Learned estimates of DFT results for possibly hypothetical materials (not calculations)

Task: estimate the ML-r²SCAN result for La2Pd4CuGe3 (P-4m2).
Answer: solar absorptance of an opaque sample 41.8 %

Q: What does ML-r²SCAN give for Zr2Mn5B4 (Fmmm, #69)?
A: The solar absorptance of an opaque sample is 45.3 %.

Q: What does ML-r2SCAN+rVV10 give for YAgBi2Ir4Rh2 (P4/mmm, #123)?
A: The solar absorptance of an opaque sample is 39.1 %.

Task: estimate the ML-r²SCAN result for La3Mg3Pd2Ni (P-62m).
Answer: solar absorptance of an opaque sample 38.0 %

Task: estimate the ML-r²SCAN result for TaNb6V2Ir2WS24 (Pmmm, #47).
Answer: solar absorptance of an opaque sample 64.9 %

Q: What does ML-r²SCAN give for RuNbGaAl (Pmmm, #47)?
A: The solar absorptance of an opaque sample is 42.6 %.

Q: What does ML-r²SCAN give for Sr3Ni2PdSn3 (P2/m, #10)?
A: The solar absorptance of an opaque sample is 45.3 %.

Task: estimate the ML-r²SCAN result for LaPtAuZr2 (P4/nmm, #129).
Answer: solar absorptance of an opaque sample 43.3 %

Task: estimate the ML-r²SCAN result for SrIn3Al2 (C2/m).
Answer: solar absorptance of an opaque sample 29.5 %

Task: estimate the ML-r²SCAN result for Y3Mg3PdCuZn (P-6, #174).
Answer: solar absorptance of an opaque sample 33.9 %

Q: What does ML-r²SCAN give for Pd3GaAs2 (Cmcm)?
A: The solar absorptance of an opaque sample is 33.1 %.

Task: estimate the ML-r²SCAN result for Sc3CoAg2 (Cmmm, #65).
Answer: solar absorptance of an opaque sample 44.3 %

Task: estimate the ML-r²SCAN result for Sm2Ni2Sn (Cmmm, #65).
Answer: solar absorptance of an opaque sample 41.6 %

Task: estimate the ML-r²SCAN result for Tb4Ta5TiFeGe (P6/mmm, #191).
Answer: solar absorptance of an opaque sample 40.8 %

Task: estimate the ML-r²SCAN result for Pd9Ga2Ge (P4/mmm, #123).
Answer: solar absorptance of an opaque sample 36.9 %

Task: estimate the ML-r²SCAN result for AgPdAl4 (P4/mmm, #123).
Answer: solar absorptance of an opaque sample 27.4 %